Surrogate-model predictions for materials that may not exist

crystal  space group  case  functional  remark  predicted surface gap [eV]
(100) SrLa₂Sm₂O₇ surface  I4/mmm, #139  -  ML-DFT (r2SCAN)  4f levels left out  3.1
(010) Cd₃SeS₂ surface  Fdd2, #43  -  ML-r²SCAN+rVV10  -  1.3
(101) SrVO₃Br surface  Pnma, #62  -  ML-DFT (r2SCAN)  -  1.5
(110) Ra₄Ge₃O₁₀ surface  I4/mmm, #139  -  ML-DFT (r2SCAN)  -  0.8
(103) SrAgTeF surface  P4/nmm, #129  -  ML-DFT (r2SCAN)  -  1.3
B44C3  P1  (1-10) surface  ML-DFT (r2SCAN)  -  0.0
(010) La₃AlO₆ surface  Cmc2₁, #36  -  ML-DFT (r2SCAN)  -  3.6
(010) Ca₃Ac(CO₃)F₇ surface  Cmcm, #63  -  ML-DFT (r2SCAN)  -  4.9
AgBiS₂ (silver bismuth sulfide)  R3̄m, #166  (0001) facet  ML-DFT (r2SCAN)  -  0.7
(112) Ge₂SiI₆ surface  P4̄m2, #115  -  ML-r²SCAN+rVV10  -  1.7
CaBi2O6  P-31m  (11-21) surface  ML-DFT (r2SCAN)  -  1.1
TiS₂ (titanium disulfide)  P6₃/mmc, #194  (101̄0) facet  ML-r²SCAN+rVV10  -  0.2